Learned estimates of DFT results for materials that may not exist (not calculations)

- orthorhombic Au2C3Mn2Pt15Si3 [Amm2, no. 38], V_Si×, Si-rich conditions: ML-r2SCAN defect formation energy 2.30 eV
- a-Fe9Ga71S20: ML-r2SCAN+rVV10 (remark: a learned potential made the glass) elastic modulus (E) 73 GPa
- Bi6GaNb3Se18 [P1]: ML-HSE06 estimated band-gap energy 0.96 eV
- a-TiOxNy (N/(N+O) = 0.17): ML-r2SCAN (remark: a learned potential made the glass) static dielectric constant ε0 34.6
- Sr0.5Ba0.5ZrO3–LaAl0.5Y0.5O3 heterointerface grown on AgNbO3(001): an ML model of a dielectric-dependent hybrid+SOC (remark: this method failed a lab check) VBO (Sr0.5Ba0.5ZrO3 − LaAl0.5Y0.5O3) -0.35 eV
- Cu6ZnGe [Amm2]: ML-r2SCAN ρ(300 K) 7.0 uOhm cm
- β-Mg2Si(110)/foordite SnNb2O6(100): ML-r2SCAN+rVV10 (remark: this method failed a lab check) work of separation W_sep 0.83 J/m2
- Rh [Fm-3m], dilute Te solute: ML-r2SCAN solution energy relative to the elemental solute 0.37 eV
- single-layer InSe contacted by Cr(110): ML-r2SCAN+rVV10 unrelaxed work of separation W_sep 4.02 J/m2
- TiPt3Pd2 [I-4m2]: ML-r2SCAN G 89 GPa
- orthorhombic Cu2GePt5 [Pbam, no. 55], (111) face: ML-r2SCAN work function 5.12 eV
- monoclinic Au3Cd2In [P2/c, no. 13], (011) face: ML-r2SCAN NH3 adsorption energy (r2SCAN) -0.62 eV